Estimated by a model fitted to DFT

At the surrogate HSE06 hybrid DFT level, the carbon–tungsten complex (Cᵢ–W_Hf) in monoclinic HfO₂ in P2₁/c (remark: shallow levels aren't counted) shows an E(+1/0) - E_VBM of 3.16 eV.

At the ML-predicted HSE06 hybrid DFT level, the carbon–boron complex (Cᵢ–B_Al) in AlN (remark: shallow levels aren't counted) shows an E(-1/-2) - E_VBM of 4.08 eV.